# Approximate values from a learned model for known or invented materials

ML-r²SCAN run on Zr3Sr/a-Al2O3 stack (remark: a learned potential made the glass; this method failed a lab check) finished: effective work function = 3.3 eV
ML-r²SCAN run on CdV/a-HfO2 stack, with 4.5 interfacial O atoms per nm² (remark: a learned potential made the glass; this method failed a lab check) finished: effective work function = 4.1 eV